Approximate values: calculated results with some random noise added.

For Si on Hf's site next to Ta on Hf's site in HfO2 (Pca21) (remark: some electrons of Si_Hf–Ta_Hf(-4) may be the host's own; the host may rearrange around Si_Hf–Ta_Hf(-4)), the E_CBM - E(4-/2-) expected from approximate DFT-HSE06 is 0.51 eV.
As for an O vacancy defect complexed with an O vacancy defect in romarchite (SnO), the E(0/2+) - E_VBM with approximate DFT-r2SCAN comes out at about -0.1 eV.
Question: For Bi in place of As or P at the interface of In0.5Ga0.5As on InP(001) (0.72×10¹⁴ per cm²), what is the dopant energy at the interface relative to that in bulk InP in approximate DFT-r2SCAN? Answer: -0.11 eV.
The approximate DFT-HSE06 binding energy for neutral pair from neutral constituents (energy released on pairing) for Al on Si's site next to P on Si's site in Si2N2O (Cmc21) is about 5.74 eV.
For the Wad (unrelaxed) of 1L-PbI2/Nb (100) (remark: the sheet didn't stay whole), approximate r²SCAN+rVV10 yields about 1.91 J/m^2.
At the approximate DFT-r2SCAN level, the activation barrier for 3D migration (upper bound) for vacancy-assisted diffusion of substitutional Cl on O sites in trigonal GeO2 (P3_121, trigonal, α-quartz, 3+ charge state) (remark: The guest and the vacancy have formal charges of one sign, so they may repel, and be kept together only by the definition) is about 2.56 eV.
[approximate r²SCAN+rVV10 with HSE06 band edges] The band offset VBM(Bi2Se3) − VBM(Si2N2O) for R-3m Bi2Se3(0001) on Cmc21 Si2N2O(110) is about 0.71 eV.
Modelling ScAg4 on GaN(0001) (remark: this method failed its lab check) with approximate r²SCAN with HSE06 band edges, one finds that the hole barrier height is 3.18 eV.
The entry for vacancy-assisted diffusion of substitutional S on O sites in orthorhombic HfO2 (Pca2_1, orthorhombic, polar orthorhombic, neutral charge state) (remark: At the highest saddle the closed shell isn't the lowest electronic state) records the approximate DFT-HSE06 [1 0 0] migration barrier as about 2.60 eV.
